README: all listed values are machine-learned estimates of what the stated method would give and should not be cited as calculations or measurements. Some random noise has been added.

Method: ML-HSE06; property: neutral-state binding energy; structure: H occupying one As site directly beside an extra Cr atom between lattice sites in AlAs (F-43m); value: 2.8 eV.
Checked the ML-HSE06 pair binding energy (neutral charge states, negative if unbound) for a complex of interstitial F and one Cu atom in an interstitial position at nearest-neighbour separation in zinc-blende ZnS and got 2.9 eV.
What does ML-HSE06 give for the pairing energy (isolated neutral defects minus neutral pair, positive if bound) of the defect formed when the Zn vacancy captures an extra B atom between lattice sites in zinc-blende ZnTe? 4.3 eV.
Within ML-HSE06, the binding energy (drop in energy from two distant neutral defects to one neutral pair) for one Ni atom in an interstitial position in the first coordination shell of a single As atom replacing Te in ZnTe comes to 1.8 eV.
The pair binding energy obtained with ML-HSE06 for Br on the F sublattice and Se occupying one F site on neighbouring sites in fluorite CaF2 (remark: all defects neutral) is 0.4 eV.
For reference, the ML-HSE06 complex binding energy (sum of the two neutral formation energies minus that of the neutral pair) for cubic BN containing S substituting for N and one Sn atom in place of a host B atom as nearest neighbours is -0.8 eV.
The table lists the ML-HSE06 binding energy (drop in energy from two distant neutral defects to one neutral pair) for a defect pair in rutile SnO2 with one As atom in place of a host O atom next to a single Bi atom replacing O as 0.2 eV.
